## K2ZnGeSe4 (C222), at 300 K
ML-r2SCAN+rVV10 results
lattice heat conductivity: 0.86 W/m·K

## CsGaO2 (cesium gallium oxide) (C2/c, #15), 300 K
ML-r2SCAN+rVV10 results
lattice heat conductivity: 1.79 W/m·K

## ordered Sn0.5Ge0.5Se2 (P-42c, #112), 300 K
ML-r2SCAN+rVV10 results
lattice heat conductivity: 1.61 W/m·K

## GdCuS2 (P21/c), at 300 K
ML-r2SCAN meta-GGA results
lattice heat conductivity: 1.80 W/m·K

## Ca2NiMoO6 (calcium nickel molybdenum oxide) (C2/m, #12), 300 K
ML-r2SCAN+U results
lattice heat conductivity: 4.1 W/m·K

## Ca2FeNbO6 (P21/c), at 300 K
ML-r2SCAN+U results
lattice heat conductivity: 5.1 W/m·K

## CdCoPuO6 (cadmium cobalt plutonium oxide) (Pmn2_1, #31), 300 K
ML-r2SCAN+U results
lattice heat conductivity: 3.57 W/m·K

## Y2P2Se7 (Cc, #9), 300 K
ML-r2SCAN+rVV10 results
lattice heat conductivity: 0.68 W/m·K

## Ni2Ca4TeSeO12 (C2/m, #12), 300 K
ML-r2SCAN+U results
lattice heat conductivity: 3.54 W/m·K

## BiCu2O6As (Pnma, #62), 300 K
ML-r2SCAN meta-GGA results
lattice heat conductivity: 2.75 W/m·K

## BiIrSe (P213), at 300 K
ML-r2SCAN meta-GGA results
lattice heat conductivity: 11.9 W/m·K

## BaGeF (R-3m), at 300 K
ML-r2SCAN meta-GGA results
lattice heat conductivity: 5.3 W/m·K

## RuIn2SnO6 (ruthenium indium tin oxide) (R3, #146), 300 K
ML-r2SCAN+U results
lattice heat conductivity: 9.8 W/m·K

## BaCuTe2O7 (Ama2), at 300 K
ML-r2SCAN meta-GGA results
lattice heat conductivity: 4.3 W/m·K

## ScTiVO4 (scandium titanium vanadium oxide) (P4_122, #91), 300 K
ML-r2SCAN+U results
lattice heat conductivity: 15.1 W/m·K

## CoMn2LiO6 (P1), at 300 K
ML-r2SCAN+U results
lattice heat conductivity: 22.4 W/m·K